None of the values below was calculated or measured; each is a machine-learned estimate of what the named method would yield. Some random noise has been added.

When the defect in diamond cubic Si (Fd-3m) made by adding the chlorine interstitial to the B2V complex (remark: all defects neutral) is treated with ML-HSE, the interstitial trapping energy is 4.7 eV.
Within the ML-r²SCAN approximation, the relaxed separation energy per unit area for the interface between Os (0001) and C-terminated WC (0001) containing a sheet density of 5.7e14 fluorine atoms per cm² (remark: not checked against measurements) takes the value 0.4 J m⁻².
Entry for the (La_Si + Mo_i) complex in elemental silicon-I: ML-HSE binding energy (positive if they attract) (between neutral defects) = about 2.70 eV.
Method: ML-HSE; property: E$_{bind}$ (energy cost of separating the pair) for neutral defects; structure: Cl on O's site next to interstitial Li in theta-Al2O3 (C2/m); value: -0.67 eV.
Method: ML-HSE; property: binding energy (positive if they attract) (between neutral defects); structure: the Sb_As–Al_Ga complex in CuAu-I ordered InGaAs2 (an ordered alloy); value: about 0.4 eV.
The pair binding energy (energy released on pairing) for neutral pair from neutral constituents that ML-HSE assigns to a N_O-N_O pair in rocksalt MgO is -0.6 eV.
ML-HSE pair binding energy (isolated defects minus complex) for neutral defects for a Bi-for-N substitution complexed with a Sr-for-B substitution in hexagonal BN: about 3.8 eV.
The ML-r²SCAN functional places the dopant segregation energy (positive if the dopant prefers the semiconductor interior to every interface site) for a single chlorine interstitial where amorphous Ga0.7La0.3O1.5 meets Si (100) (remark: an idealized interface; a learned potential made the glass) at -6.2 eV.
For the Co (0001)/PtCoO2 (01-12) stack with sulfur at a coverage of 2/3 ML between the layers (remark: this method has passed no lab check, and failed one on pairs that react), the ML-r2SCAN+rVV10 relaxed work of separation (impurity left on the energetically preferred surface) is 0.89 J m⁻².
ML-r2SCAN+rVV10 | the Rh (111)/MoN (10-11) stack with sulfur at a dose of 1.1e15 cm^-2 between the layers (remark: this method has passed no lab check, and failed one on pairs that react) | separation energy per unit area (after relaxation, impurity kept on the side that minimizes the energy) | about 2.3 J m⁻²
The ML-HSE binding energy (positive if they attract) (between neutral defects) for the (Co(i) + Ta(i)) complex in CdTe is about 2.8 eV.
Q: What is the ML-r²SCAN segregation energy per dopant atom for interstitial chromium at the interface of Mo3Ge on Si (100) (remark: an idealized interface)? A: -2.8 eV.
